Machine-learning estimates, not calculations

crystal	case	method	remark	transition level (−/3−) below E_c [eV]
monoclinic HfO2	nearest-neighbor Vac(Hf)–In(Hf) pair	estimated HSE06	shallow levels aren't counted	3.57